ML-r²SCAN+rVV10 gives Ca6GaSb2 (space group P-62m) an estimated E_g of 0.00 eV.